# Approximate values from a learned model for real and hypothetical materials (not calculations)

According to ML-r2SCAN, CdIn6SSb4Te9Zn7 in #160 has a κ_L (avg., isotopically pure, 300 K, r2SCAN-BTE) of 4.5 W m⁻¹ K⁻¹.